Estimated by a model fitted to DFT

We ran ML-estimated HSE06 on the S–C complex (S_O–C_Al) in theta-Al2O3 (remark: shallow levels aren't counted) and found that its trap depth Ec − Et (2-/-) is 0.59 eV.

We ran estimated HSE06 on Be on Ga's site next to interstitial O in beta-Ga2O3 [C2/m] (remark: shallow levels aren't counted) and found that its trap depth Ec − Et (3-/-) is 0.31 eV.

We ran ML-predicted HSE06 on the Sn–C complex (Sn_In–C_In) in InP (remark: shallow levels aren't counted) and found that its trap depth Ec − Et (0/2+) is 0.36 eV.

We ran estimated HSE06 on Zn on Si's site next to interstitial H in zinc-blende SiGe [F-43m] (an ordered alloy) (remark: shallow levels aren't counted) and found that its trap depth Ec − Et (-/0) is 1.06 eV.

We ran surrogate HSE06 on the Fe–Ba complex (Fe_Zr–Ba_Si) in ZrSiO4 [I4_1/amd, #141] (remark: shallow levels aren't counted) and found that its trap depth Ec − Et (0/+) is 5.44 eV.

We ran ML-estimated HSE06 on the Co–Sb complex (Co_i–Sb_Si) in Si (remark: shallow levels aren't counted) and found that its trap depth Ec − Et (0/+) is 0.16 eV.

When Cu on Zn's site next to interstitial Be in wurtzite ZnO [P63mc] is calculated with surrogate HSE06 (remark: shallow levels aren't counted), the trap depth Ec − Et (+/2+) is 1.22 eV.

We ran ML-predicted HSE06 on the H–B complex (H_i–B_Mo) in 2H-MoS2 [P6_3/mmc, #194] (remark: shallow levels aren't counted) and found that its trap depth Ec − Et (-/0) is 1.29 eV.

We ran ML-estimated HSE06 on Ta on Si's site next to interstitial Co in Si2N2O [Cmc21] (remark: shallow levels aren't counted) and found that its trap depth Ec − Et (-/0) is 1.4 eV.

We ran ML-predicted HSE06 on B on La's site next to Hf on La's site in hexagonal La2O3 [P-3m1] (remark: shallow levels aren't counted) and found that its trap depth Ec − Et (-/+) is 0.73 eV.

We ran estimated HSE06 on the vacancy–La complex (V_Zr–La_Zr) in monoclinic ZrO2 (remark: shallow levels aren't counted) and found that its trap depth Ec − Et (5-/3-) is 2.81 eV.

When the Li–Ge complex (Li_i–Ge_C) in cubic diamond (C) is calculated with estimated HSE06 (remark: shallow levels aren't counted), the trap depth Ec − Et (-/0) is 1.05 eV.

We ran ML-predicted HSE06 on the Ge–As complex (Ge_Si–As_O) in low quartz (SiO2) (remark: shallow levels aren't counted) and found that its trap depth Ec − Et (2+/3+) is 7.09 eV.

We ran ML-HSE06 on the S–C complex (S_O–C_Hf) in monoclinic HfO2 (remark: shallow levels aren't counted) and found that its trap depth Ec − Et (0/2+) is 3.45 eV.

When the Mo–Be complex (Mo_Ca–Be_Ca) in CaF2 [Fm-3m, #225] is calculated with ML-predicted HSE06 (remark: shallow levels aren't counted), the trap depth Ec − Et (3-/2-) is 0.2 eV.

We ran surrogate HSE06 on the Mn–Hf complex (Mn_Ga–Hf_Ga) in GaN (remark: shallow levels aren't counted) and found that its trap depth Ec − Et (+/2+) is 2.79 eV.